Compound	Symmetry	Case	Functional	Remark	Result
LaPb3/4H-SiC(0001) Schottky junction	-	-	ML-r²SCAN with HSE06 band edges	this method failed a lab check	n-type SBH 1.37 eV
AlSb2Sc	Pna2_1	-	ML-HSE06 with spin-orbit coupling where it matters, over all directions	-	electron effective mass m* 0.83 m₀
glassy Ga0.67Ta0.26Zr0.07O1.795	-	-	ML-r2SCAN meta-GGA	a learned potential made the glass	ε_s 13.4
amorphous Al2O3 with a Tc3Cd metal gate	-	-	ML-r2SCAN meta-GGA	a learned potential made the glass; this method failed a lab check	metal gate effective work function 3.97 eV
Hf4Th2Ti2HC6	C2/c	(1 0 1) face	ML-r2SCAN meta-GGA	-	electron work function 3.14 eV
CsLaO4Si	P2_1/m	-	ML-r2SCAN meta-GGA	-	m_h 5.4 m₀
Ga2InN3	Pna2_1	-	ML-r2SCAN meta-GGA	-	static dielectric constant κ 11.1
La5CuS8	I-4	Cu and S on each other's sites, charge: 0	ML-r²SCAN+rVV10	-	antisite pair formation energy (nearby sites) 3.26 eV
Ag9K6P2Se20V3	P-1	-	ML-DD-r²SCANH with spin-orbit coupling	-	estimated band-gap energy 1.96 eV
Ho2S4Sn	Fd-3m	-	ML-r²SCAN+rVV10	-	isotopically pure average lattice thermal conductivity at 300 K (r2SCAN, BTE) 2.11 W/(m K)
In0.875Ga0.125P0.4375Sb0.5625/In0.8125Ga0.1875As0.1875P0.8125 on InP(001)	-	-	ML-HSE06 + spin-orbit coupling	this method failed a lab check	valence band offset of the first layer with respect to the second layer 0.89 eV
In2N4Sr5	Cmce	-	ML-HSE06 hybrid DFT	-	estimated band-gap energy 0.00 eV